Rough figures, taken from calculations and perturbed at random.

With exchange and correlation described by approximate HSE06, the migration barrier Em in the [0 1 0] direction for diffusion of the S_O-V_O complex in θ-Al2O3 (q = 0) (remark: At the highest saddle the closed shell isn't the lowest electronic state) is 4.59 eV.
Going by approximate r2SCAN, the band offset shift (Si0.5Ge0.5 − Ge) for the Si0.5Ge0.5/Ge(001) heterojunction with an interfacial Ge or Si atom replaced by Sn (areal density 1.55 × 10¹⁴ cm⁻²) (remark: the alloy is an ordered stand-in) should be 0.0 eV.
The minimum computed energy of the pair at 3.69 Å relative to the pair at its shortest separation (total charge +1) that approximate r2SCAN assigns to a missing O atom neighboring a B substitutional on Si (V_O–B_Si) in Si2N2O (Cmc21, No. 36) is 2.6 eV.
The approximate dielectric-dependent hybrid+SOC Ec(second layer) - Ec(first layer) for BaSnO3/YLuO3 on LaScO3(001) (remark: this method failed a lab check: barrier for electrons) is about 4.2 eV.
Turning to Ge migration by the vacancy mechanism in Cu (Fm-3m, fcc, on Cu's site, paired with a vacancy of Cu), the approximate r2SCAN vacancy–solute binding energy (positive values indicate attraction) amounts to about 0.31 eV.
Going by approximate r²SCAN (VASP, relaxed), the dopant segregation energy referenced to the bulk for the As_Si defect with 2 Ge and 2 Si in its coordination shell at site 1 in plane 4 of the Si0.5Ge0.5/a-Ti0.50(Si,Ge)0.50 junction (wide sample 1) should be about -0.69 eV.
Within approximate r²SCAN+rVV10 with HSE06 band edges, the Ec(film) - Ec(substrate) for a film of cubic CaTe(100) on tetragonal SrO2(001) comes to -0.81 eV.
This section concerns Pb(111) on BeO(10−10) (remark: this method failed a lab check: a work of adhesion's change between two substrates), whose work of separation W_sep in approximate r²SCAN+rVV10 is about 0.51 J/m^2.
For the unrelaxed work of separation for a crystalline Mo3HfN4 electrode on a-Al2O3, interfacial oxygen 4.5 nm⁻² (remark: a learned potential made the glass), the approximate r2SCAN value is about 4.0 J/m^2.
In approximate PBE0, the donor level (0/+1) above Ev associated with Sc on Hf's site next to W on Hf's site in HfZrO4 (Pc, an ordered alloy) is about 3.4 eV.
The approximate r2SCAN result for the E_seg at the most stable site of Zr in Cu at 500 K is about -1.00 eV.
In this work, the Ev(bottom layer) - Ev(top layer) for a vertical HfSeS/Mo0.75W0.25S2 heterostructure of monolayers (remark: this method failed a lab check: barrier for holes) at the approximate r²SCAN+rVV10 with HSE06 band edges level is 0.13 eV.
The short answer is that the approximate HSE06 Eb (positive means attraction) for Fermi level at the conduction band minimum for a missing O atom neighboring a F substitutional on O (V_O–F_O) in alpha-SnO is -0.02 eV.
Property: n-SBH change; system: the Ga-on-Ge defect in atomic layer 3 (site 3, next to 2 Ge and 2 Si atoms) of the Si0.5Ge0.5/amorphous Ti0.50(Si,Ge)0.50 junction, sample 10; approximate HSE06+SOC value: 0.31 eV.
The interfacial segregation energy relative to bulk In0.5Al0.5P that approximate r2SCAN assigns to substitutional As on the P site at the In0.5Al0.5P/In0.5Ga0.5P(001) interface (areal density 0.78 × 10¹⁴ cm⁻²) is -0.07 eV.
